Crystal & Symmetry & System & Method & Remark & Result \\
\hline
In$_{0.1875}$Ga$_{0.8125}$As$_{0.5625}$P$_{0.4375}$/Si$_{1-x}$Ge$_x$ (x = 0.40625) heterostructure grown on GaAs(001) & - & - & ML-HSE06 + SOC & this method failed a lab check & conduction band offset E$_c$(Si$_{0.59375}$Ge$_{0.40625}$) − E$_c$(In$_{0.1875}$Ga$_{0.8125}$As$_{0.5625}$P$_{0.4375}$) -0.36 eV \\
tetragonal Sc$_4$PtAu & P4/mmm & - & ML-r2SCAN meta-GGA & - & plasma frequency 3.49 eV \\
P-6m2 NbN(10-10) on Pm-3m UO3(100) & - & - & ML-r2SCAN+rVV10 & this method failed a lab check & work of separation W$_{sep}$ 0.91 J m⁻² \\
amorphous Mg$_{0.12}$As$_{0.27}$Se$_{0.61}$ & - & - & ML-r2SCAN+D3 & a learned potential made the glass & predicted band gap E$_g$ excluding band-tail states 1.78 eV \\
CaHfCu2AgS4 & I-42d & - & ML-r2SCAN meta-GGA & - & ΔH$_f$ -1.03 eV/atom \\
orthorhombic ZnSnO$_3$ & Pna2$_1$ & - & ML-HSE06 hybrid DFT & - & predicted bandgap energy 3.07 eV \\
Ba$_{0.5}$Ca$_{0.5}$Hf$_{0.25}$Sn$_{0.75}$O$_3$/La$_x$Y$_{1-x}$ScO$_3$ (x = 0.5) heterostructure grown on AgNbO$_3$(001) & - & - & an ML model of a dielectric-dependent hybrid + SOC & this method failed a lab check & valence band offset E$_v$(Ba$_{0.5}$Ca$_{0.5}$Hf$_{0.25}$Sn$_{0.75}$O$_3$) − E$_v$(La$_{0.5}$Y$_{0.5}$ScO$_3$) -0.88 eV \\
cubic In$_4$GeS$_4$ & Pa$\bar{3}$ & phosphorus substitutional on sulfur (PS), defect formation energy minimized over growth conditions & ML-r2SCAN+rVV10 with HSE06 band edges & further charges may be stable & energy of defect formation with the Fermi level at the gap centre 1.18 eV \\
monoclinic BaSrY$_2$Os$_2$O$_{12}$ & Cc & - & ML-HSE06 hybrid DFT & - & predicted bandgap energy 1.34 eV \\
aluminum antimonide/Al$_{0.5}$Ga$_{0.5}$As$_{0.375}$Sb$_{0.625}$ heterostructure grown on GaAs(001) & - & - & ML-HSE06 + SOC & this method failed a lab check & valence band offset E$_v$(AlSb) − E$_v$(Al$_{0.5}$Ga$_{0.5}$As$_{0.375}$Sb$_{0.625}$) 0.11 eV \\
orthorhombic Ba$_5$Ir$_6$Sn & Immm & - & ML-r2SCAN meta-GGA & - & predicted bandgap energy 0.00 eV \\
Sn in W at 700 K & - & - & ML-r2SCAN meta-GGA & - & grain-boundary segregation free energy ΔG$_{seg}$ -1.54 eV \\
Fm-3m TiN(100) on Fm-3m Rb2O(110), fit 2 & - & - & ML-r2SCAN+rVV10 with HSE06 band edges & this method failed a lab check & Φ$_{Bn}$ 0.27 eV \\
tetragonal Ca$_4$InGe$_5$ & I4/mmm & - & ML-r2SCAN+rVV10 & - & bulk modulus B 51.5 GPa \\
monoclinic InZnGaO$_4$ & P2/m & (001) surface & ML-r2SCAN meta-GGA & - & ionization potential 6.97 eV \\
tetragonal Th$_5$Sc$_3$ & P4/mmm & - & ML-r2SCAN meta-GGA & - & ρ(300 K) 49 μΩ·cm \\